Predictions of a model fitted to DFT for known or invented materials (not first-principles results):

melt-quenched amorphous Ge4As22Sb7Te60Se7 (at.%) was studied in ML-r2SCAN+D3 (remark: a learned potential made the glass), where its formation energy E_f equals 0.1 eV per atom.
Within ML-DFT (r2SCAN), an IrSn2/3C-SiC (100) Schottky junction is found to have an interface energy E_int of 1.5 J/m².
bilayer TaSe2Cl2 was studied in ML-r2SCAN+rVV10 (remark: this method failed a lab check), where its work of separation equals 0.23 J/m².
Within an ML model of a learned potential, amorphous Sb56La33Ta11 oxide is found to have a mass density ρm of 5.4 g/cm³.
Ca3SbN (Pnma) (at 300 K) was studied in ML-DFT (r2SCAN), where its isotopically pure κph equals 3.2 W m⁻¹ K⁻¹.
Within ML-DFT (r2SCAN), a pair of P_Li and Li_P antisite defects in Li3P11 (Cm) (charge: 0) is found to have a ΔE for site exchange of a nearby atom pair of 2.2 eV.
Within ML-DFT (r2SCAN), C in Mo at 550 K is found to have a free energy of solute segregation to grain boundaries of -2.3 eV.
Within an ML model of a dielectric-dependent hybrid + SOC, the CaHfO3–Ca0.5Ba0.5TiO3 heterointerface grown on LaScO3(001) (remark: this method failed a lab check) is found to have a VBM of CaHfO3 relative to Ba0.5Ca0.5TiO3 of -0.7 eV.
Within ML-HSE06 + SOC, In0.875Ga0.125As0.375P0.625/In0.4375Al0.5625Sb on InP(001) (remark: this method failed a lab check) is found to have a VBM of In0.875Ga0.125As0.375P0.625 relative to In0.4375Al0.5625Sb of -1.0 eV.
The (010) surface of AcRhSi3 (C2/m) was studied in ML-DFT (r2SCAN), where its vacuum work function equals 3.7 eV.
K3Cd2ZnF9 (P-3m1) was studied in ML-DFT (r2SCAN), where its effective mass (holes) equals 1.3 mₑ.
the NiAl (110)–quartz-type GeO2 (0001) interface was studied in ML-r2SCAN+rVV10 (remark: this method failed a lab check), where its work of separation equals 0.4 J/m².
Li5Ce3Zr2Ag5Cl30 (P212121) (at 300 K) was studied in ML-r2SCAN+rVV10, where its isotopically pure κph equals 0.5 W m⁻¹ K⁻¹.
Within ML-r2SCAN+rVV10, C15H10N4(121) (P-1) is found to have an IP of 5.5 eV.
Within ML-DFT (r2SCAN), As4Pt9Rh16W3 (R-3m) is found to have a resistivity ρ at 300 K of 36 μΩ cm.
Within an ML model of the study of a defect (r2SCAN, against HSE06's band edges), interstitial Bi in Bi2Se3 (R-3m) (remark: further charges may be stable) is found to have a ΔEf of the defect at midgap under optimal growth conditions for its formation of 0.4 eV.
Within ML-DFT (r2SCAN), Ta3V2NiSi2B (P-62m) is found to have an E_f of -0.6 eV per atom.
Within ML-r2SCAN+rVV10, HgInSeI (C2/m) is found to have an electron effective mass of 0.3 mₑ.
Within ML-DFT (r2SCAN), a crystalline Al electrode on amorphous SiO2 (remark: a learned potential made the glass) is found to have an unrelaxed work of separation of 0.9 J/m².
NiIn2S4(0001) (P-3m1) (from the bulk band edges) was studied in ML-r2SCAN+rVV10, where its IP equals 4.9 eV.
Within ML-DFT (r2SCAN), Zr5Si3P (P63/mcm) is found to have an E_f of -1.1 eV per atom.
A Li interstitial defect in SnGeO4 (Cmmm) was studied in an ML model of the study of a defect (r2SCAN, against HSE06's band edges) (remark: further charges may be stable), where its ΔEf of the defect at midgap under optimal growth conditions for its formation equals -0.3 eV.
Within ML-DFT (r2SCAN), melt-quenched amorphous Si0.74Al0.21Y0.05O1.27N0.4 (remark: a learned potential made the glass) is found to have a formation energy E_f of -2.5 eV per atom.
Within ML-HSE06 + SOC, the Ge0.25Si0.75–Si heterointerface grown on AlP(001) (remark: this method failed a lab check) is found to have a CBM of Si relative to Si0.75Ge0.25 of -0.2 eV.